Surrogate-model predictions for materials that may not exist (not first-principles results)

Te5PbSe3O20 in P-1, triclinic was studied in ML-r²SCAN, where its effective hole mass equals 4.9 mₑ.